Estimates from a network trained on simulations (not first-principles results)

an ML model of a dielectric-dependent hybrid + spin-orbit coupling run on interface of BaZrO3 with KNbO3, (001) orientation, at the in-plane lattice constant of SrZr0.75Sn0.25O3 (remark: this method failed a lab check) finished: band offset VBM(BaZrO3) − VBM(KNbO3) = -0.59 eV
ML-r2SCAN run on amorphous 83.1SiO2–14.4SrO–2.6P2O5 (mol%) (remark: a learned potential made the glass) finished: zero-frequency dielectric constant = 5.24